Learned estimates of DFT results for real and hypothetical materials (not simulated directly).

tetragonal HfNb$_{6}$Fe$_{4}$Cu$_{3}$Sn$_{7}$Ru in I$\bar{4}$2d was studied in ML-r2SCAN shifted to the HSE06 gap, where its real part of the refractive index at 589 nm with the electric field perpendicular to c equals 5.66. hexagonal Y$_{2}$RhMg$_{3}$ in P6$_{3}$/mmc was studied in ML-DFT (r2SCAN), where its elastic anisotropy index Aᵁ equals 0.257. Mg2In4Ge in I4/mmm was studied in ML-DFT (r2SCAN), where its ε$_{2}$ at 1.5 eV excluding the intraband (Drude) term equals 45.1. monoclinic Y$_{6}$C$_{2}$NPd$_{3}$ in C2/m was studied in ML-DFT (r2SCAN), where its ε$_{2}$ at 3 eV excluding the intraband (Drude) term equals 8.7. Within ML-r2SCAN+rVV10, monoclinic CsSrDyS$_{3}$ in P2$_{1}$/m is found to have a ρ$_{calc}$ of 4.44 g/cm^3. Within ML-DFT (r2SCAN), V2NiH6 in P21/m is found to have a ρ$_{calc}$ of 4.64 g/cm^3. Rb5LiCuSi2O8 in C2/c (at 300 K) was studied in ML-r2SCAN+U, where its κ-weighted median phonon relaxation time equals 2.63 ps. Within ML-r2SCAN+U, triclinic K$_{6}$CuSi$_{2}$O$_{8}$ in P$\bar{1}$ is found to have a Curie–Weiss temperature of 4 K. monoclinic Y$_{2}$GaCrO$_{6}$ in P2$_{1}$/c (at 300 kelvin) was studied in ML-r2SCAN+U, where its lattice thermal conductivity along [001] equals 8.0 W/mK. Within ML-HSEsol, tetragonal CdIn$_{16}$Ge$_{7}$S$_{32}$ in I$\bar{4}$ is found to have an estimated direct gap E$_{g}$^dir of 1.65 eV. monoclinic PS in P2$_{1}$/c (at 300 kelvin) was studied in ML-r2SCAN+rVV10, where its phononic part of the thermal conductivity equals 1.22 W/mK. tetragonal CaMgAu$_{2}$Zn in I$\bar{4}$m2 was studied in ML-DFT (r2SCAN), where its Fermi-level density of states g(E$_{F}$) in the presence of SOC equals 0.398 per eV per atom.